Estimates, from a fitted model

Columns: ML-estimated band gap [electron volts]; ML-estimated melting point [K]; ML-estimated shear modulus [GPa]; ML-estimated polycrystalline bulk modulus [GPa]
Cs4MnSb2Br12: 2.31 930 8 15.7
LiBr0.32I0.68: 6.00 750 13 21.5
K3Ni2HNb4O14: 2.83 1500 43 92
RbSrAsS4: 2.85 1000 11 21.6
P-3m1 ZrS0.32Se1.68: 1.18 1500 24 37.0
Cd0.2Sr0.8O: 3.82 2200 54 100
Ta3Cl8: 1.24 850 16 26.3
GaBiBr6 (#12): 2.71 530 6.8 12.6
CaNi0.26Co0.74P2O7: 4.03 1400 45 75
In0.98TeTl0.02: 0.38 940 16 29.4
CsS2: 2.59 720 5.6 12.2
Rb2Hf6PdN10: 1.41 2200 78 146
Cu(GaO2)2: 2.66 1600 70 181
GaCl4: 5.09 300 4.4 8.6
FeTe0.38Se0.62: 0.58 1200 20 33.9
FeH8F2O4 (#14): 3.76 510 17 34.7
Rb2VAgO4: 2.85 1000 12 36.4
Zn0.9Y0.1O: 3.25 1900 42 136
C4H19K19Sn7N4Se19: 2.13 670 8 15.6
Pb0.97Cd0.03Te (#225): 0.33 1200 23 40.8
Ca2Nb3O14Pr3: 3.94 2000 62 122
Tl1.2Cs0.8CdSiTe4: 1.49 910 9 16.9
Rb2KBr2I: 5.96 870 6.2 13.1
Mg0.97Ca0.03GeN2: 4.10 1900 90 156